# Machine-learning estimates for real and hypothetical materials (not first-principles results)

Q: What does ML-r2SCAN+rVV10 give for an orthorhombic Ag2GeS3 (100)/cubic hafnium oxide (111) junction (remark: this method failed a lab check)?
A: The work per unit area to separate the interface into two free surfaces is 0.39 J m⁻².

Task: estimate the ML model of the study of adsorption in HSE06 (starting from r2SCAN's structures) result for the (11-20) face of Hf3Sc6AlBi2P (space group P-62m).
Answer: energy of adsorption of OH from the Heyd–Scuseria–Ernzerhof (HSE06) functional -2.75 eV